According to ML-DFT-r2SCAN, Mo<sub>5</sub>Si<sub>2</sub> (P1) has a G of 121 GPa.

According to ML-DFT-r2SCAN, Hf5Zr3Ti (P63/mcm) has a G of 56 GPa.

At the ML-r2SCAN+rVV10 level, LiCdAlTe<sub>3</sub> (Cm) shows a G of 13.7 GPa.

According to ML-DFT-r2SCAN, YbYRu<sub>2</sub>P<sub>2</sub> (Pmmm) has a G of 66 GPa.